# Approximate values from a learned model

[ML-r2SCAN with HSE06's shift] a-La0.54Hf0.21Pb0.16Si0.09O1.57 (remark: a learned potential made the glass; this method failed a lab check): estimated optical band gap Eg from the Tauc plot = 3.73 eV
[an ML model of a learned potential] Si–Y–O glass (19.8 at.% Si, 16.2 at.% Y and 64 at.% O): density = 3.66 g/cm³
[ML-r2SCAN meta-GGA] ScSi on a GaAs(100) substrate: interface energy = -0.26 J/m2
[ML-r2SCAN meta-GGA] Ir11La4 (P-3m1), one iridium and one lanthanum atom with their lattice sites swapped, charge: 0: ΔE for site exchange of a nearby atom pair = 3.74 eV
[ML-r2SCAN with HSE06 band edges] Cu16Si8PoSe16S7 (Pm), Ta on Po's site, in the growth that favours it most (remark: further charges may be stable): formation energy with the Fermi level at midgap = 3.02 eV
[ML-r2SCAN+rVV10 with HSE06 band edges] Mg2Ge(110)/Tm2O3(110) heterostructure (remark: 4f levels left out): VBM of Mg2Ge relative to Tm2O3 = 4.16 eV
[ML-r2SCAN meta-GGA] a-SiO2/a-HfO2 interface with Ce–V oxide interlayer (cation ratio 50:50, total cation dose 3.6×10¹⁴ cm⁻²) (remark: a learned potential made the glass; this method failed a lab check; the HfO2 is largely crystalline): Vth shift = -0.439 V
[ML-r2SCAN+rVV10] amorphous Ge13Sb55Se32 (remark: a learned potential made the glass): density = 5.56 g/cm³
[ML-r2SCAN meta-GGA] solid solution of tungsten in platinum at a temperature of 400 K: Gibbs free energy of grain boundary segregation = -0.06 eV
[ML-HSE06 hybrid DFT] PaTlBr6 (R-3): estimated bandgap energy = 2.98 eV
[ML-r2SCAN+rVV10] HoHg(100)/YSF(0001) interface (remark: this method failed a lab check): interface separation energy = 1.78 J/m2
[ML-r2SCAN meta-GGA] InCuMg3 (C2/m): rigidity modulus = 23.7 GPa
[ML-r2SCAN with hybrid band edges] a-Ge0.8Dy0.2O1.9 deposited on 4H-SiC (remark: a learned potential made the glass; this method failed a lab check; 4f levels left out): conduction band discontinuity (Ge0.8Dy0.2O1.9 relative to 4H-SiC) = 0.04 eV
[ML-HSE06 hybrid DFT] CdSb2S3Br2 (C2/m): estimated bandgap energy = 2.19 eV
[ML-r2SCAN meta-GGA] La5Ni11 (R3m), (11-20) surface: specific surface energy = 1.20 J/m2
[ML-r2SCAN meta-GGA] film of Ta3Al on a-ZrO2 (remark: a learned potential made the glass; this method failed a lab check): effective work function = 3.86 eV
[ML-r2SCAN meta-GGA] film of crystalline HfWC2 on a-HfSiO4 (remark: a learned potential made the glass; this method failed a lab check): effective work function = 4.25 eV
[ML-r2SCAN meta-GGA] Cs2SeCl4(101) surface (I4/mmm): VBM depth below vacuum = 5.25 eV
[ML-r2SCAN+rVV10 with HSE06 band edges] SrO(100)/SrCaSn(100) heterostructure: VBM of SrO relative to SrCaSn = -3.60 eV
[ML-HSE06+SOC] junction between AlSb0.8125P0.1875 and InSb0.1875As0.8125 on a (110) GaSb substrate (remark: this method failed a lab check): CBM of InAs0.8125Sb0.1875 relative to AlP0.1875Sb0.8125 = -1.20 eV
[ML-r2SCAN+rVV10 with HSE06 band edges] Pt3Sn(111)/monolayer PdS2 (remark: this method failed a lab check): n-type Schottky barrier height = 0.66 eV
[an ML model of the study of adsorption in HSE06+D4 (starting from r2SCAN's structures)] Au2DySi2(112) surface (I4/mmm): ΔE_S* (HSE06+D4) = -1.69 eV
[ML-r2SCAN meta-GGA] a-Al0.42Ti0.25W0.25P0.08O2.08 (remark: a learned potential made the glass): static k value = 10.3
[ML-HSE06 hybrid DFT] PtFr2Se2 (Immm): high-frequency relative permittivity = 5.43